Estimated by a model fitted to DFT

Formula; System; Functional; Remark; Result
monoclinic ZrO2; Se on O's site next to interstitial Fe; estimated HSE06; shallow levels aren't counted; ε(+5/+3) − E_V 1.14 eV
zircon, ZrSiO4; one La atom in place of a host Zr atom as a nearest neighbour of the Si vacancy; ML-HSE06; shallow levels aren't counted; E(-2/-4) − E_VBM 3.42 eV
sapphire (Al2O3); one Be atom in place of a host Al atom adjacent to one Ca atom in place of a host Al atom; ML-predicted HSE06; -; binding energy with pair and constituents neutral 1.14 eV
zinc-blende ZnS; vacant Zn site beside Re on the Zn site; ML-HSE06; -; binding energy when E_F lies at the conduction band's bottom -0.16 eV